Learned estimates of DFT results for known or invented materials:

Q: What does ML-r²SCAN with hybrid band edges give for a film of amorphous Hf0.8Sc0.2O1.63N0.18 on GaN (remark: a learned potential made the glass; this method failed a lab check)?
A: The conduction-band offset ΔEc (barrier for electrons) is 1.56 eV.

Q: What does ML-r²SCAN+D3 give for a-Si17Te73S10 (at.%) (remark: a learned potential made the glass)?
A: The predicted energy gap excluding band tails is 1.14 eV.

Task: estimate the ML-r²SCAN result for crystalline Au3Ta/amorphous HfO2, with 7 O/nm² at the interface (remark: a learned potential made the glass).
Answer: work of adhesion Wad for rigid separation 3.68 J/m^2

Task: estimate the ML-HSE06 result for UO3 [P-1, no. 2].
Answer: ε_inf 4.57